Task: estimate the ML-DFT-r2SCAN result for the Rh_Te + Te_Rh antisite pair in YRh<sub>2</sub>Te<sub>2</sub> in I4/mmm (charge: 0).
Answer: close anti-site pair energy 2.7 eV

Q: What does ML-DFT-r2SCAN give for the Co_Sn + Sn_Co antisite pair in Co<sub>3</sub>Sn<sub>2</sub> in Pnma (charge: 0)?
A: The close anti-site pair energy is 1.5 eV.

Task: estimate the ML-DFT-r2SCAN result for the Bi_Mn + Mn_Bi antisite pair in KSbO3-type Bi<sub>3</sub>Mn<sub>3</sub>O<sub>11</sub> (charge: 0).
Answer: close anti-site pair energy 2.8 eV

Q: What does ML-DFT-r2SCAN give for the Zn_In + In_Zn antisite pair in Sr<sub>2</sub>Zn<sub>3</sub>In in Fmmm (charge: 0)?
A: The close anti-site pair energy is 0.1 eV.

Task: estimate the ML-DFT-r2SCAN result for the Se_Fe + Fe_Se antisite pair in Se<sub>3</sub>Fe in Pm-3n (charge: 0).
Answer: close anti-site pair energy 2.4 eV

Task: estimate the ML-DFT-r2SCAN result for Mo and Ni on each other's sites in Ni20AlMo14 in P42/mmc (charge: 0).
Answer: close anti-site pair energy 0.7 eV

Q: What does ML-DFT-r2SCAN give for the Zr_Th + Th_Zr antisite pair in ZrTh<sub>2</sub>Fe in Cmcm (charge: 0)?
A: The close anti-site pair energy is 0.1 eV.

Q: What does ML-DFT-r2SCAN give for the Nb_Sn + Sn_Nb antisite pair in NbIrSn in F-43m (charge: 0)?
A: The close anti-site pair energy is 2.7 eV.

Q: What does ML-DFT-r2SCAN give for Ru and C on each other's sites in Ru2C in Pnma (charge: 0)?
A: The close anti-site pair energy is 3.7 eV.

Task: estimate the ML-DFT-r2SCAN result for the V–Mn antisite pair in Mn<sub>5</sub>V<sub>8</sub> in R3m (charge: 0).
Answer: close anti-site pair energy -0.2 eV

Task: estimate the ML-r²SCAN+rVV10 result for the Sb_Sr + Sr_Sb antisite pair in SrSb<sub>2</sub> in P2<sub>1</sub>/m (charge: 0).
Answer: close anti-site pair energy 2.3 eV

Task: estimate the ML-r²SCAN+rVV10 result for the Cd_S + S_Cd antisite pair in CdS in F-43m (charge: 0).
Answer: close anti-site pair energy 6.2 eV

Q: What does ML-DFT-r2SCAN give for In and Ru on each other's sites in Ru3InO in Cmcm (charge: 0)?
A: The close anti-site pair energy is 1.8 eV.

Q: What does ML-r²SCAN+rVV10 give for Cu and Se on each other's sites in AgCuSe in Cm (charge: 0)?
A: The close anti-site pair energy is 2.1 eV.

Q: What does ML-DFT-r2SCAN give for Mg and Sn on each other's sites in MgOsSn4 in I4/mcm (charge: 0)?
A: The close anti-site pair energy is 1.2 eV.

Q: What does ML-r²SCAN+rVV10 give for the Ge_Sc + Sc_Ge antisite pair in Sc<sub>6</sub>Ge<sub>2</sub>PS<sub>3</sub> in C2/m (charge: 0)?
A: The close anti-site pair energy is 6.8 eV.